Values estimated by a neural network for possibly hypothetical materials (not calculations).

With ML-r2SCAN with HSE06 band edges, we obtain for Ti2Ga3 on InAs(001) (remark: this method failed a lab check) a Φ$_{Bn}$ of -0.42 eV.

With ML-r2SCAN+rVV10, we obtain for P21/m Nb2Se3(10-1) on Fm-3m LaN(100) (remark: this method failed a lab check) a work of separation of 0.73 J/m^2.

With ML-hybrid DFT (HSE06), we obtain for Cs$_{7}$NaNi$_{4}$Rb$_{8}$S$_{28}$ (P$\bar{1}$) an estimated electronic band gap of 2.23 eV.

With ML-DFT (r2SCAN), we obtain for Cu$_{6}$Ga$_{2}$In$_{5}$Sc$_{15}$ (Pca2$_{1}$) an estimated electronic band gap of 0.00 eV.

Calculations on Li on Ca's site in Ca6Sb2AsP (P21/c) with ML-DD-RSH-CAM (remark: further charges may be stable) yield a (0/−) charge transition level above the VBM of 0.30 eV.

Calculations on Rh$_{3}$Sm$_{5}$ (C2/m) with ML-DFT (r2SCAN) (remark: 4f levels left out) yield an estimated electronic band gap of 0.00 eV.

With ML-DFT (r2SCAN), we obtain for the (110) surface of Mg2CuGe2 (P4/mbm) a vacuum work function of 3.88 eV.

Calculations on the (110) surface of KSrRu4As4 (Cmmm) with an ML model of the study of adsorption in HSE06 (starting from r2SCAN's structures) yield a HSE06-calculated hydrogen adsorption energy ΔE_H of -0.66 eV.

Calculations on the (101) surface of BeSi2HgAu4Se8 (I-42d) with ML-r2SCAN+rVV10 yield a surface energy per unit area of 0.32 J/m^2.

Calculations on O vacancy (v$_\text{O}$) diffusion in O$_{2}$Te$_{4}$V$_{3}$ (C2/m) (path: the easiest) with ML-r2SCAN on a learned potential's paths yield a migration barrier E$_{m}$ of 1.10 eV.

With ML-r2SCAN with HSE06 band edges, we obtain for Si(110) with a Hf$_{3}$Rh$_{5}$ overlayer, with segregated Te (remark: this method failed a lab check) a Φ$_{Bn}$ of 0.41 eV.

Calculations on Be2CrCu3SiRh9 (P4/mmm) with ML-DFT (r2SCAN) yield a modulus of rigidity of 95 GPa.